La2H2TeSe (space group P-1) by ML-r2SCAN meta-GGA -> E_coh with spin-orbit coupling 4.4 eV atom⁻¹
trigonal Sr3Au4Sn4 (space group P-3m1, trigonal) by ML-r2SCAN meta-GGA -> E_coh with spin-orbit coupling 3.6 eV atom⁻¹
Sc2Pt3Cu4 (space group C2/m) by ML-r2SCAN meta-GGA -> E_coh with spin-orbit coupling 5.0 eV atom⁻¹
tetragonal La2Ir4Pt2B (space group I4/mmm, tetragonal) by ML-r2SCAN meta-GGA -> E_coh with spin-orbit coupling 6.3 eV atom⁻¹
Ta13Nb2 (space group P42/mnm) by ML-r2SCAN meta-GGA -> E_coh with spin-orbit coupling 7.4 eV atom⁻¹
tetragonal SrAlPt2 (space group P4/mmm, tetragonal) by ML-r2SCAN meta-GGA -> E_coh with spin-orbit coupling 4.8 eV atom⁻¹
rhombohedral Na2RaZn3F12 (space group R-3m, rhombohedral) by ML-r2SCAN meta-GGA -> E_coh with spin-orbit coupling 3.7 eV atom⁻¹
trigonal Zn3Ni12Ir (space group P3m1, trigonal) by ML-r2SCAN meta-GGA -> E_coh with spin-orbit coupling 4.2 eV atom⁻¹
hexagonal Cs6Ba6Zn4AgAu (space group P-6, hexagonal) by ML-r2SCAN meta-GGA -> E_coh with spin-orbit coupling 1.8 eV atom⁻¹
CaLaSn8IrAu (space group Amm2) by ML-r2SCAN meta-GGA -> E_coh with spin-orbit coupling 3.7 eV atom⁻¹
tetragonal Ru3NiPt12 (space group P4/mmm, tetragonal) by ML-r2SCAN meta-GGA -> E_coh with spin-orbit coupling 5.3 eV atom⁻¹
monoclinic Zr3Te (space group P2_1/m, monoclinic) by ML-r2SCAN meta-GGA -> E_coh with spin-orbit coupling 5.2 eV atom⁻¹